Machine-learning estimates, not calculations

We ran ML-HSE06 on interstitial H and the Na_Hf substitutional defect side by side in o-HfO2 (Pca21) (remark: shallow levels aren't counted) and found that its ε(+1/0) − E_V is 0.77 eV. We ran ML-predicted HSE06 on a Mn atom at an interstitial site beside substitutional O on the N sublattice in cubic BN (remark: shallow levels aren't counted) and found that its E(+1/0) − E_VBM is 3.91 eV. When Lu at a site normally held by Ga with a single Ca atom replacing Ga as its nearest neighbour in β-Ga2O3 is calculated with ML-predicted HSE06 (remark: shallow levels aren't counted), the E(+1/0) − E_VBM is 0.53 eV.